Values estimated by a neural network for known or invented materials (not first-principles results):

At the ML-r²SCAN shifted to the HSE06 gap level, Sr5La8Zn4O21 (I4/m) shows an onset of direct absorption at 1 per μm of 5.07 eV. At the ML-r²SCAN shifted to the HSE06 gap level, HgFe(CaCN)4 (I-4) shows an onset of direct absorption at 1 per μm of 2.18 eV. According to ML-r²SCAN shifted to the HSE06 gap, BaCrSe2F (P21/m) has an onset of direct absorption at 1 per μm of 2.13 eV. At the ML-r²SCAN+rVV10 shifted to the HSE06 gap level, HgReO4 (P2_1/c) shows an onset of direct absorption at 1 per μm of 3.89 eV. According to ML-r²SCAN+rVV10 shifted to the HSE06 gap, Mg2In2Se3Te2 (P-3m1) has an onset of direct absorption at 1 per μm of 1.78 eV. According to ML-r²SCAN+rVV10 shifted to the HSE06 gap, C32H32N2 (P-1) has an onset of direct absorption at 1 per μm of 2.93 eV. According to ML-r²SCAN+U shifted to the HSE06 gap, K2NaScOF5 (I4mm) has an onset of direct absorption at 1 per μm of 5.24 eV. According to ML-r²SCAN+U shifted to the HSE06 gap, Li3Fe2(SbO4)3 (P2_1/c) has an onset of direct absorption at 1 per μm of 3.87 eV. According to ML-r²SCAN+rVV10 shifted to the HSE06 gap, K4BaI6 (Cmcm) has an onset of direct absorption at 1 per μm of 4.82 eV. According to ML-r²SCAN shifted to the HSE06 gap, Ba6CuNi2F18 (P2_12_12) has an onset of direct absorption at 1 per μm of 5.24 eV. At the ML-r²SCAN shifted to the HSE06 gap level, NdSc2IO8 (Cmmm) shows an onset of direct absorption at 1 per μm of 4.39 eV. According to ML-r²SCAN+rVV10 shifted to the HSE06 gap, Na2MnNpBr8 (P1) has an onset of direct absorption at 1 per μm of 2.14 eV. According to ML-r²SCAN+U shifted to the HSE06 gap, Li2MgCr2CdF12 (I-4m2) has an onset of direct absorption at 1 per μm of 6.00 eV. At the ML-r²SCAN+rVV10 shifted to the HSE06 gap level, C(N3)3 (P-1) shows an onset of direct absorption at 1 per μm of 4.44 eV. According to ML-r²SCAN+rVV10 shifted to the HSE06 gap, B8H8I2O (P2_1) has an onset of direct absorption at 1 per μm of 4.33 eV. At the ML-r²SCAN+U shifted to the HSE06 gap level, Ni5S6TeO24 (R3) shows an onset of direct absorption at 1 per μm of 2.19 eV.